## sodium thorium fluoride Na₂ThF₆ [#4], at 300 kelvin
ML-r2SCAN results
heat capacity weighted anharmonic linewidth percent of frequency: 7.58

## barium lutetium sulfide BaLu₂S₄ [#63], at 300 kelvin
ML-r2SCAN results
heat capacity weighted anharmonic linewidth percent of frequency: 1.76

## calcium uranium oxide CaUO₄ [#65], at 300 kelvin
ML-r2SCAN results
heat capacity weighted anharmonic linewidth percent of frequency: 1.97

## Ga₄Hf₂Mg₂N₉Na₃ [#8], at 300 kelvin
ML-r2SCAN results
heat capacity weighted anharmonic linewidth percent of frequency: 1.55

## radium strontium iron fluoride RaSrFe₂F₁₂ [#87], at 300 kelvin
ML-r2SCAN results
heat capacity weighted anharmonic linewidth percent of frequency: 6.02

## OSSe₂Zn₄ [#121], at 300 kelvin
ML-r2SCAN results
heat capacity weighted anharmonic linewidth percent of frequency: 1.44

## TiIn2TeO8 [P-4m2], at 300 K
ML-r²SCAN+U results
heat capacity weighted anharmonic linewidth percent of frequency: 1.73

## Nb2FePtGe2 [I-42d], at 300 K
ML-r2SCAN results
heat capacity weighted anharmonic linewidth percent of frequency: 0.46

## GaGeS [#166], at 300 kelvin
ML-r²SCAN+rVV10 results
heat capacity weighted anharmonic linewidth percent of frequency: 0.77

## strontium barium yttrium sulfide SrBaY₄S₈ [#160], at 300 kelvin
ML-r²SCAN+rVV10 results
heat capacity weighted anharmonic linewidth percent of frequency: 1.75

## SrMnPF [P4/nmm], at 300 K
ML-r2SCAN results
heat capacity weighted anharmonic linewidth percent of frequency: 1.04

## Si10Ge5Te12S18 [C2/c], at 300 K
ML-r²SCAN+rVV10 results
heat capacity weighted anharmonic linewidth percent of frequency: 1.55

## Mg12Cd3HgTe16 [P1], at 300 K
ML-r²SCAN+rVV10 results
heat capacity weighted anharmonic linewidth percent of frequency: 1.62

## copper strontium titanium oxide CuSrTiO₄ [#107], at 300 kelvin
ML-r2SCAN results
heat capacity weighted anharmonic linewidth percent of frequency: 4.22

## rubidium zinc arsenide Rb₂ZnAs₂ [#63], at 300 kelvin
ML-r²SCAN+rVV10 results
heat capacity weighted anharmonic linewidth percent of frequency: 3.51

## TiFeCoGa [F-43m], at 300 K
ML-r2SCAN results
heat capacity weighted anharmonic linewidth percent of frequency: 0.19

## Cd₈Li₃NbSe₆Te₆ [#31], at 300 kelvin
ML-r2SCAN results
heat capacity weighted anharmonic linewidth percent of frequency: 2.74

## tephroite (Mn₂O₄Si), at 300 kelvin
ML-r²SCAN+U results
heat capacity weighted anharmonic linewidth percent of frequency: 2.83

## O₆RhTeY [#163], at 300 kelvin
ML-r2SCAN results
heat capacity weighted anharmonic linewidth percent of frequency: 0.81

## BaCuNiO₁₄SrV₄ [#14], at 300 kelvin
ML-r2SCAN results
heat capacity weighted anharmonic linewidth percent of frequency: 2.72

## SrReO3 [Pnma], at 300 K
ML-r2SCAN results
heat capacity weighted anharmonic linewidth percent of frequency: 2.04

## AlPo₂ [#2], at 300 kelvin
ML-r²SCAN+rVV10 results
heat capacity weighted anharmonic linewidth percent of frequency: 2.00

## AlB₂GdO₆ [#5], at 300 kelvin
ML-r2SCAN results
heat capacity weighted anharmonic linewidth percent of frequency: 2.22

## barium gallium antimonide Ba₃GaSb₃ [#176], at 300 kelvin
ML-r2SCAN results
heat capacity weighted anharmonic linewidth percent of frequency: 2.01